Task: estimate the ML-r²SCAN+rVV10 result for orthorhombic SrVW3O6F13 in Cmcm, orthorhombic.
Answer: shear modulus 18 GPa